## melt-quenched amorphous Si22Al15.8B3.7O28.6N29.8
ML-r²SCAN+rVV10 results
remark: a learned potential made the glass
average cation coordination number: 4.01

## melt-quenched amorphous In36.8Zn1.6W1.2O60.4
ML-r²SCAN+rVV10 results
remark: a learned potential made the glass
average cation coordination number: 5.59

## melt-quenched amorphous IGTO (Sn:In:Ga = 44:37:19)
ML-r²SCAN+rVV10 results
remark: a learned potential made the glass
average cation coordination number: 5.60

## melt-quenched amorphous W28.4Al3.2O25.3N43.1
ML-r²SCAN+rVV10 results
remark: a learned potential made the glass
average cation coordination number: 5.00

## melt-quenched amorphous Hf28.4P4.2O67.4
ML-r²SCAN+rVV10 results
remark: a learned potential made the glass
average cation coordination number: 6.06

## amorphous Y51Hf42Sr7 oxide
ML-r²SCAN+rVV10 results
remark: a learned potential made the glass
average cation coordination number: 6.33

## melt-quenched amorphous Ca21.8Si13Na11.6O53.6
ML-r²SCAN+rVV10 results
remark: a learned potential made the glass
average cation coordination number: 5.12

## melt-quenched amorphous Al21.5Nb13.2O65.3
ML-r²SCAN+rVV10 results
remark: a learned potential made the glass
average cation coordination number: 5.04